crystal & symmetry & method & result \\
\hline
K$_2$BrClF$_8$ & No. 71 & ML-r2SCAN+U & formation enthalpy -1.66 eV per atom \\
Cu2GaBS4 & I-4 & ML-HSE06 with spin-orbit coupling where it matters, over all directions & average electron effective mass 0.47 m_e \\